Machine-learning estimates, not calculations

crystal; space group; case; method; remark; result
polar orthorhombic HfO2; -; I on O's site next to Lu on Hf's site; ML-estimated HSE06; shallow levels aren't counted; energy of the +2/0 transition below the conduction band bottom 4.84 eV
HfZrO4; Pc; complex of carbon on the oxygen site and a sodium interstitial, an ordered alloy; ML-predicted HSE06; shallow levels aren't counted; location of ε(+3/+1) above the valence band edge 2.82 eV
zinc-blende BAs; -; nearest-neighbour configuration of one Cu atom in an interstitial position and one F atom in an interstitial position; estimated HSE06; -; fixed-charge binding energy for Cu_i(+1) + F_i(-1) → Cu_i–F_i(0) 0.9 eV
α-Al2O3; R-3c; Hf at a site normally held by Al and the Na-on-Al substitution side by side; estimated HSE06; -; binding energy, neutral complex from neutral partners 6.51 eV